Learned estimates of DFT results for materials that may not exist (not first-principles results)

| Formula | Symmetry | Functional | Result |
|---|---|---|---|
| MgPd2Bi | Fm-3m, No. 225 | ML-DFT (r2SCAN) | universal anisotropy index A^U 2.45 |
| CaCrVO5 | C2/c, No. 15 | ML-r²SCAN+U | VB1–VB2 splitting in the spin channel of the VBM 0.094 eV |